{"formula": "Ca3Ir", "sg": "Pnma", "case": "(110) surface", "xc": "ML-r2SCAN", "work function [eV]": 2.80}